formula	symmetry	theory	specific isochoric heat capacity cv at T = 298 K [J g⁻¹ K⁻¹]
ZrTi2Sb3Pd3	F-43m, cubic	ML-r2SCAN	0.244
HfCoGe8	P4mm, tetragonal	ML-r2SCAN	0.291
NaLi2AsS4	Pmn21, orthorhombic	ML-r2SCAN	0.740
CaFeOTe	Pnma, orthorhombic	ML-r2SCAN	0.372
C10H8VO6	C2/c, monoclinic	ML-r²SCAN+rVV10	0.930
RaGa2SnO6	R-3, rhombohedral	ML-r2SCAN	0.340
GaMoN2	P63mc, hexagonal	ML-r2SCAN	0.376
Rb2Se2O7	C2/c, monoclinic	ML-r2SCAN	0.475
Zn2As2S6	C2/m	ML-r²SCAN+rVV10	0.476
AlIn5Hg2Sb4P2	R3m, rhombohedral	ML-r²SCAN+rVV10	0.211
YGa7N8	Cm, monoclinic	ML-r2SCAN	0.422
Cs3SnF7	P4/mbm, tetragonal	ML-r2SCAN	0.377